# Values estimated by a neural network for materials that may not exist (not first-principles results)

| Crystal | Symmetry | Case | Theory | Remark | Result |
|---|---|---|---|---|---|
| amorphous Ti-Hf-Ta alloy (26 at.% Hf and 25 at.% Ta, balance Ti) | - | - | ML-r²SCAN | a learned potential made the glass | formation energy 0.14 eV/atom |
| Ag2GaAl3 | P63/mmc | neutral Al vacancy, Al-rich | ML-r²SCAN | - | formation energy 0.13 eV |
| Cu3SbSe3 | Pnma | neutral Cu monovacancy (VCu), Cu-rich regime | ML-r²SCAN | - | formation energy -0.18 eV |
| C7H5Br2NO | Cc | - | ML-r²SCAN+rVV10 | - | formation energy -0.09 eV/atom |
| crystalline Nb3AlN4 gate on amorphous alumina, with 7 O/nm² at the interface | - | - | ML-r²SCAN | a learned potential made the glass | unrelaxed work of separation 4.12 J/m² |
| Ti5In3 | Cmmm | neutral Ti monovacancy (VTi), Ti-rich regime | ML-r²SCAN | - | formation energy 1.32 eV |
| Ca4CoCuAg12 | I41/acd | - | ML-r²SCAN | - | resistivity at 300 K 15.0 μΩ cm |
| MgScMo3Cl18 | P1 | - | ML-HSE | - | estimated band gap 0.90 eV |
| Ra2Pa2O7 | Fd-3m | - | ML-r²SCAN+U | - | bulk modulus 115 GPa |
| DyTi2Ir2 | I4/mmm | (116) surface | ML-r²SCAN | - | work function 3.52 eV |
| hexagonal molybdenum disulfide (0001)/bismuth dioxide (100) | - | - | ML-r²SCAN+rVV10 with HSE06 band edges | - | valence offset (film less substrate) 0.59 eV |
| AgScS2 | C2/c | I on the S site (IS) | ML-HSE | further charges may be stable | transition level above valence band (0/-1) 2.08 eV |
| Pb2AlAsO6 | Fm-3m | - | ML-r²SCAN | - | electronic permittivity by r2SCAN 5.74 |
| CsRbCaF4 | I4/mmm | - | ML-HSE | - | estimated band gap 8.09 eV |
| amorphous Al58As30Ti12 oxynitride with 21% N | - | - | ML-HSE | a learned potential made the glass | estimated gap with tail states 3.46 eV |
| ordered SiSe0.5S1.5 | Cm | - | ML-GW (G0W0 from r²SCAN) | - | estimated band gap 4.54 eV |
| iridium on a boron phosphide (110) substrate | - | - | ML-r²SCAN | - | interface energy 1.26 J/m² |
| In0.75Al0.25As/In0.25Ga0.75Sb on AlAs0.25Sb0.75(001) | - | - | ML-HSE06 + SOC | this method failed a lab check | electron barrier from the first layer into the second 0.53 eV |
| a-Se-Pb-Nb-In (35 at.% Pb, 23 at.% Nb and 5 at.% In, balance Se) | - | - | ML-r²SCAN | a learned potential made the glass | static dielectric constant 25.8 |
| PtZrO4 | I41md | at 300 kelvin | ML-r²SCAN | - | isotopically pure lattice thermal conductivity 14.5 W/(m K) |
| BaSrScTaO6 | F-43m | - | ML-r²SCAN | - | estimated band gap 3.62 eV |
| ordered CuIn0.5Ga0.5O2 | P-3m1 | - | ML-r²SCAN | - | bulk modulus 150 GPa |
| cesium chloride (110)/ErGaO3(11-20) [R-3c] | - | - | ML-r²SCAN+rVV10 | this method failed a lab check | work of separation 0.58 J/m² |
| GeSn18Sb6 | P-31m | - | ML-r²SCAN, quasi-harmonic to first order | - | mean linear thermal expansion at 300 K by r2SCAN 10.5 10⁻⁶/K |
| BaHfSe2S | Pnma | - | ML-r²SCAN+rVV10 | - | estimated band gap 1.00 eV |
| Al0.625Ga0.375As0.8125P0.1875/Hg0.3125Zn0.6875S on Ge(110) | - | - | ML-HSE06 + SOC | this method failed a lab check | hole barrier from the first layer into the second 0.83 eV |
| ordered Al0.6In2Ga0.4CoO6 | P21 | - | ML-r²SCAN+U | - | bulk modulus 196 GPa |
| Sc2InSe | Cmcm | (111) surface | ML-r²SCAN+rVV10 | - | surface energy 0.94 J/m2 |
| KHfNbNi2 | P-62m | - | ML-r²SCAN | - | plasma frequency 2.93 eV |
| NaAgTiO3 | C2/c | - | ML-HSE | - | electronic permittivity 4.13 |
| Cd-doped Mo at 700 K | - | - | ML-r²SCAN | - | free energy of segregation to grain boundaries -0.99 eV |
| nickel(100)/barium oxide (100) interface, coincidence cell 2 | - | - | ML-r²SCAN+rVV10 with HSE06 band edges | this method failed a lab check | electron barrier 0.93 eV |